Surrogate-model predictions for materials that may not exist (not first-principles results)

With ML-r2SCAN, we obtain for a neutral vacant nickel site in In1 Ni1 O3 [#62] (nickel-rich environment) a variation of the total magnetic moment of -4.25 Bohr magnetons. With ML-r2SCAN, we obtain for SrDy2BAsO8 [P31] a (e31,f²/ε)_max of 1.76 GPa. With ML-r2SCAN+rVV10, we obtain for Fm-3m GeTe(100) on P63/mcm Ta5N6(10-10) a shortest interatomic distance across the interface of 2.36 Å. Calculations on F4 Sn1 Ti1 [#9] with ML-HSE06 yield an estimated minimum direct band gap of 2.74 eV. Calculations on Ce1 Ga6 Ni1 [#123] with ML-r2SCAN yield a μ0M of 0.014 T. With ML-r2SCAN, we obtain for Au1 Mg4 Sn3 [#123] a σ_abs/V for a small spherical nanoparticle in water at λ = 700–1350 nm of 1.29 μm²/μm³. Calculations on In1 Ir4 Os2 Ru2 [#65] with ML-r2SCAN yield a ρλ product along the best axis of 6.85 ×10⁻¹⁶ Ω m². With ML-r2SCAN, we obtain for Ti5Mg [Cmmm] a ρλ product along the best axis of 24.5 ×10⁻¹⁶ Ω m².